{"formula": "V2B", "sg": "I4/mcm", "xc": "ML-r²SCAN", "estimated Eg [eV]": 0.00}
{"formula": "Cd2Co3O8(01-1) surface", "sg": "P-1, no. 2", "xc": "an ML model of the study of adsorption in HSE06 (starting from r2SCAN's structures)", "E_ads of OH (HSE06) [eV]": 1.21}
{"formula": "AgCdGaTe3", "sg": "Cm, no. 8", "case": "evaluated at temperature T = 300 K", "xc": "ML-r2SCAN+rVV10", "κ_lat without phonon-isotope scattering [W/mK]": 1.64}
{"formula": "KSr4(BO3)3", "sg": "Ama2, no. 40", "xc": "ML-r2SCANh", "high-frequency relative permittivity": 2.87}
{"formula": "In3GeTe4", "sg": "R-3m", "case": "(0001) surface", "xc": "ML-r2SCAN+rVV10", "work function Φ [eV]": 4.76}
{"formula": "Al (001) bonded to α-cristobalite-type SiO2 (111)", "xc": "ML-r2SCAN+rVV10 with HSE06 band edges", "Schottky barrier to the conduction band [eV]": 4.20}
{"formula": "SrZr(PO4)2", "sg": "P-1, no. 2", "xc": "ML-r²SCAN", "remark": "without LO-TO splitting", "highest-frequency Γ mode without LO–TO splitting [cm^-1]": 1176}
{"formula": "amorphous In–Sn–La–W–O (18.5 at.% In, 15.6 at.% Sn, 1.1 at.% La, 1.1 at.% W and 63.8 at.% O)", "xc": "ML-r2SCAN+rVV10", "remark": "a learned potential made the glass", "volumetric mass density [g cm⁻³]": 6.75}
{"formula": "Ba6NiRh", "sg": "C2/m, no. 12", "xc": "ML-r2SCAN+rVV10", "estimated Eg [eV]": 0.00}
{"formula": "Sc3AsTe2(110) surface", "sg": "C2/c, no. 15", "xc": "ML-r²SCAN", "work function Φ [eV]": 3.60}
{"formula": "amorphous La0.6Hf0.4O1.7 on Ge", "xc": "ML-r2SCAN with hybrid band edges", "remark": "a learned potential made the glass; this method failed a lab check", "conduction band offset (La0.6Hf0.4O1.7 minus Ge) [eV]": 2.85}
{"formula": "stack of two AgCSO3F3 monolayers", "xc": "ML-r2SCAN+rVV10", "remark": "this method failed a lab check", "work of separation W_sep [J/m2]": 0.147}